Formula	Theory	Dipole potential step across the interface [eV]
P63mc CdSe(10-10) on Cc Cu2SiSe3(010)	ML-r²SCAN+rVV10	-0.2
Fddd TiGe2(010) on Amm2 KNbO3(100)	ML-r²SCAN+rVV10	2.3